Estimated by a model fitted to DFT

We ran ML-r²SCAN+rVV10 on CuAu(110) [P4/mmm] on top of PbClF(001) [P4/nmm] (remark: this method failed a lab check: work of separation) and found that its work of separation is 0.54 J/m². When Fd-3m LuIr2(100) on P63mc GaN(10-10) is calculated with ML-r²SCAN+rVV10 (remark: this method failed a lab check: work of separation), the work of separation is 3.04 J/m². When LiCl(100) [Fm-3m] on top of AgScO2(0001) [R-3m] is calculated with ML-r²SCAN+rVV10, the work of separation is 0.56 J/m². We ran ML-r²SCAN+rVV10 on ZrRu(100) [Pm-3m] on top of PbTiO3(110) [Pm-3m] (remark: this method failed a lab check: work of separation) and found that its work of separation is 3.37 J/m². When Pm-3n V3Sb(100) on Pnma LaInO3(100) is calculated with ML-r²SCAN+rVV10 (remark: this method failed a lab check: work of separation), the work of separation is 2.38 J/m². When K2PtS2(011) [Immm] on top of K3OI(100) [Pm-3m] is calculated with ML-r²SCAN+rVV10, the work of separation is 0.41 J/m². When Fe(110) [Im-3m] on top of W2B(211) [I4/mcm] is calculated with ML-r²SCAN+rVV10, the work of separation is 5.57 J/m². When the interface between Pb(111) and B-terminated ReB2(0001) is calculated with ML-r²SCAN+rVV10 (remark: this method has passed no lab check, and failed one on pairs that react), the work of separation is 1.01 J/m². When InP(100) [F-43m] on top of GeTe(100) [Fm-3m] is calculated with ML-r²SCAN+rVV10, the work of separation is 1.14 J/m². We ran ML-r²SCAN+rVV10 on Ni3Si(111) [Pm-3m] on top of Pb(100) [Fm-3m] and found that its work of separation is 2 J/m². When Ti3AlC2(0001) [P63/mmc] on top of SrTl(111) [Pm-3m] is calculated with ML-r²SCAN+rVV10, the work of separation is 2.24 J/m². We ran ML-r²SCAN+rVV10 on HoS(100) [Fm-3m] on top of KF(100) [Fm-3m] (remark: this method failed a lab check: work of separation) and found that its work of separation is 0.81 J/m². When CoGa(110) [Pm-3m] on top of MgB7(010) [Imma] is calculated with ML-r²SCAN+rVV10 (remark: this method failed a lab check: work of separation), the work of separation is 2.23 J/m². We ran ML-r²SCAN+rVV10 on the interface between Ta(110) and Ta-terminated tungsten carbide-structured TaN(10−12) (remark: this method has passed no lab check, and failed one on pairs that react) and found that its work of separation is 4.18 J/m². When Ta(110) [Im-3m] on top of Rb2CaH4(001) [I4/mmm] is calculated with ML-r²SCAN+rVV10 (remark: this method failed a lab check: work of separation), the work of separation is 0.55 J/m². We ran ML-r²SCAN+rVV10 on BaMoO3(100) [Pm-3m] on top of CaI2(0001) [P-3m1] (remark: this method failed a lab check: work of separation) and found that its work of separation is 0.48 J/m². When Pnma NaMgF3(101) on Pmc21 AlGaN2(100) [wurtzite (11-20)] is calculated with ML-r²SCAN+rVV10, the work of separation is 1.95 J/m². We ran ML-r²SCAN+rVV10 on TbZn(111) [Pm-3m] on top of IrSi(101) [Pnma] and found that its work of separation is 3.28 J/m². When ZrSiS(001) [P4/nmm] on top of Be(10-10) [P63/mmc] is calculated with ML-r²SCAN+rVV10, the work of separation is 1.12 J/m². When InTe(111) [Fm-3m] on top of AlP(110) [F-43m] is calculated with ML-r²SCAN+rVV10 (remark: this method failed a lab check: work of separation), the work of separation is 0.73 J/m². We ran ML-r²SCAN+rVV10 on Pmmn TaNi3(100) on Pm-3m HoHg(111) and found that its work of separation is 3.19 J/m². We ran ML-r²SCAN+rVV10 on V2C(010) [Pbcn] on top of Co2Si(101) [Pnma] and found that its work of separation is 5.06 J/m². When CoPt(100) [P4/mmm] on top of Zr5Al3C(0001) [P63/mcm] is calculated with ML-r²SCAN+rVV10, the work of separation is 4.44 J/m². We ran ML-r²SCAN+rVV10 on MnPt(001) [P4/mmm] on top of TaP(001) [I41md] and found that its work of separation is 4.59 J/m².